Values estimated by a neural network for materials that may not exist (not calculations).

When glassy La14.4Zr13.7Al7Hf1.8O63.1 is calculated with ML-r2SCAN+rVV10 (remark: a learned potential made the glass), the Young's modulus is 108 GPa.
We ran ML-r2SCAN+rVV10 on glassy CoGeAsSe (atomic ratio Co:Ge:As:Se = 7:8:7:78) (remark: a learned potential made the glass) and found that its Young's modulus is 14.6 GPa.
We ran ML-r2SCAN+rVV10 on glassy Ti21Ge9.5La1.7Al1.7O66.1 (remark: a learned potential made the glass) and found that its Young's modulus is 99 GPa.
When glassy BCN (atomic ratio B:C:N = 15:65:20, 2.652 g/cc) is calculated with ML-r2SCAN+rVV10 (remark: a learned potential made the glass), the Young's modulus is 374 GPa.
When glassy TaFeH (atomic ratio Ta:Fe:H = 77:20:3, 2.496 g/cc) is calculated with ML-r2SCAN+rVV10 (remark: a learned potential made the glass), the Young's modulus is 169 GPa.
We ran ML-r2SCAN+rVV10 on glassy B17.2Al16.8Ge5.1O61 (remark: a learned potential made the glass) and found that its Young's modulus is 78 GPa.
When glassy Hf19.2Si9.6Al5.5O65.8 is calculated with ML-r2SCAN+rVV10 (remark: a learned potential made the glass), the Young's modulus is 119 GPa.
When glassy SiNO (atomic ratio Si:N:O = 45:43:12, 2.595 g/cc) is calculated with ML-r2SCAN+rVV10 (remark: a learned potential made the glass), the Young's modulus is 187 GPa.
When glassy Zr22.3Nb8.2Ba2.3O67.3 is calculated with ML-r2SCAN+rVV10 (remark: a learned potential made the glass), the Young's modulus is 112 GPa.
We ran ML-r2SCAN+rVV10 on glassy Ge29.1Lu5.1O65.8 (remark: a learned potential made the glass) and found that its Young's modulus is 58 GPa.
When amorphous Ge43In8S40Te9 is calculated with ML-r2SCAN+rVV10 (remark: a learned potential made the glass), the Young's modulus is 36.9 GPa.
When amorphous Zn54Hf37Mg9 oxide is calculated with ML-r2SCAN+rVV10 (remark: a learned potential made the glass), the Young's modulus is 113 GPa.
We ran ML-r2SCAN+rVV10 on amorphous Si35P27Co20Ti18 oxide (remark: a learned potential made the glass) and found that its Young's modulus is 63 GPa.
We ran ML-r2SCAN+rVV10 on amorphous P8Te92 (remark: a learned potential made the glass) and found that its Young's modulus is 19.2 GPa.
We ran ML-r2SCAN+rVV10 on glassy GeAsTeSe (atomic ratio Ge:As:Te:Se = 22:9:67:2) (remark: a learned potential made the glass) and found that its Young's modulus is 19.9 GPa.
We ran ML-r2SCAN+rVV10 on glassy Hf17Al12.4Zr6O64.6 (remark: a learned potential made the glass) and found that its Young's modulus is 151 GPa.
We ran ML-r²SCAN on melt-quenched amorphous CoSiB (atomic ratio Co:Si:B = 64:5:31) (remark: a learned potential made the glass; the modulus is about 15% above a fully relaxed glass's) and found that its Young's modulus is 211 GPa.
When amorphous Sn52Zr28Zn20 oxide is calculated with ML-r2SCAN+rVV10 (remark: a learned potential made the glass), the Young's modulus is 125 GPa.
When amorphous Si58C27B15 oxide is calculated with ML-r2SCAN+rVV10 (remark: a learned potential made the glass), the Young's modulus is 46.1 GPa.
We ran ML-r2SCAN+rVV10 on glassy AsTeSe (atomic ratio As:Te:Se = 48:44:8) (remark: a learned potential made the glass) and found that its Young's modulus is 19.5 GPa.
We ran ML-r2SCAN+rVV10 on glassy Sn25.7Mg7.1Zn4.5O62.8 (remark: a learned potential made the glass) and found that its Young's modulus is 127 GPa.
When glassy Hf36.2O46.6N17.2 is calculated with ML-r2SCAN+rVV10 (remark: a learned potential made the glass), the Young's modulus is 163 GPa.
We ran ML-r2SCAN+rVV10 on amorphous Si49Zn25Y19B7 oxide (remark: a learned potential made the glass) and found that its Young's modulus is 78 GPa.
When glassy Hf16.5Ba12.5Al11.3O54.4N5.4 is calculated with ML-r2SCAN+rVV10 (remark: a learned potential made the glass), the Young's modulus is 83 GPa.